Surrogate-model predictions

Q: What does ML-estimated r2SCAN+rVV10 give for hexagonal Mg (10-10) on a 1T-PtTe₂ (0001) substrate?
A: The W_sep is 0.89 J m-2.

Q: What does ML-estimated r2SCAN+rVV10 give for Na (110) in contact with Ti-terminated Ti₂AlN (0001) (remark: this method has passed no lab check, and failed one on pairs that react)?
A: The W_sep is 1.57 J m-2.

Q: What does ML-estimated r2SCAN+rVV10 give for pyrochlore Gd₂Ti₂O₇ (110) on a cubic RbI (110) substrate?
A: The W_sep is 0.51 J m-2.

Q: What does ML-estimated r2SCAN+rVV10 give for rhombohedral RbDyO₂ (0001) on an orthorhombic AlGaN₂ (010) [wurtzite (10-10)] substrate?
A: The W_sep is 0.52 J m-2.

Q: What does ML-estimated r2SCAN+rVV10 give for tetragonal BaZrN₂ (001) on a tetragonal InGaAs₂ (001) [zincblende (100)] substrate?
A: The W_sep is 1.39 J m-2.

Task: estimate the ML-estimated r2SCAN+rVV10 result for face-centered cubic Au (100) on a rhombohedral RbSmS₂ (0001) substrate (remark: this method failed a lab check: work of separation).
Answer: W_sep 0.39 J m-2

Q: What does ML-estimated r2SCAN+rVV10 give for orthorhombic BaZnOS (110) on a cubic Li₂S (111) substrate?
A: The W_sep is 0.97 J m-2.

Q: What does ML-estimated r2SCAN+rVV10 give for monoclinic NbTe₂ (10-1) on a tetragonal CaMoO₄ (001) substrate (remark: this method failed a lab check: work of separation)?
A: The W_sep is 0.31 J m-2.

Q: What does ML-estimated r2SCAN+rVV10 give for rhombohedral Bi (01-12) on a monoclinic Zn₃Mo₂O₉ (001) substrate (remark: this method failed a lab check: work of separation)?
A: The W_sep is 0.27 J m-2.

Task: estimate the ML-estimated r2SCAN+rVV10 result for TiSi₂ (001) (Fddd) on a wurtzite CuI (0001)B substrate (remark: this method failed a lab check: work of separation).
Answer: W_sep 1.11 J m-2

Q: What does ML-estimated r2SCAN+rVV10 give for rutile-type RuO₂ (110) on a B2 NdZn (111) substrate?
A: The W_sep is 4.11 J m-2.

Q: What does ML-estimated r2SCAN+rVV10 give for B2 YbIn (111) on a rhombohedral Bi (0001) substrate?
A: The W_sep is 1.11 J m-2.

Q: What does ML-estimated r2SCAN+rVV10 give for Pm-3m ThRh3(111) on Fm-3m ScSb(100)?
A: The W_sep is 2.35 J m-2.

Q: What does ML-estimated r2SCAN+rVV10 give for Fm-3m Co2FeAl(111) on F-43m AlP(111)B (remark: this method failed a lab check: work of separation)?
A: The W_sep is 3.14 J m-2.

Task: estimate the ML-estimated r2SCAN+rVV10 result for hexagonal Pt₂B (0001) on a low-BaSi₂O₅ (100) substrate (remark: this method failed a lab check: work of separation).
Answer: W_sep 0.45 J m-2

Q: What does ML-estimated r2SCAN+rVV10 give for orthorhombic Cu₂SnTe₃ (010) on an orthorhombic BaPd (010) substrate?
A: The W_sep is 1.53 J m-2.

Task: estimate the ML-estimated r2SCAN+rVV10 result for TaN (11-20) (P-6m2) on a rhombohedral Ga₂O₃ (01-12) substrate (remark: this method failed a lab check: work of separation).
Answer: W_sep 2.36 J m-2

Q: What does ML-estimated r2SCAN+rVV10 give for Fm-3m NdSb(100) on C2/m ZnV2O6(001) (remark: this method failed a lab check: work of separation)?
A: The W_sep is 1.15 J m-2.

Task: estimate the ML-estimated r2SCAN+rVV10 result for tetragonal PbTiO₃ (100) on a monoclinic Ba₂TiO₄ (001) substrate.
Answer: W_sep 1.42 J m-2

Task: estimate the ML-estimated r2SCAN+rVV10 result for orthorhombic Nb₂B₃ (010) on a zircon-type YVO₄ (100) substrate (remark: this method failed a lab check: work of separation).
Answer: W_sep 1.68 J m-2

Task: estimate the ML-estimated r2SCAN+rVV10 result for I4/mmm ZrAl3(101) on I41md TaAs(101).
Answer: W_sep 2.94 J m-2

Q: What does ML-estimated r2SCAN+rVV10 give for Pb(111) on C(111) (diamond structure) (remark: this method failed its lab check)?
A: The W_sep is 0.6 J m-2.

Task: estimate the ML-estimated r2SCAN+rVV10 result for P213 PtAl(111) on Fm-3m NiSi2(111).
Answer: W_sep 3.52 J m-2

Task: estimate the ML-estimated r2SCAN+rVV10 result for cubic Pd₃Sn (110) on a tetragonal CuInS₂ (110) substrate (remark: this method failed a lab check: work of separation).
Answer: W_sep 1.88 J m-2